Values estimated by a neural network for materials that may not exist (not simulated directly)

Crystal & Symmetry & System & Theory & Heat of solution ΔH_sol from the pure element [eV] \\
\hline
Pt & Fm-3m & dilute Al solute & ML-DFT-r2SCAN & -2.96 \\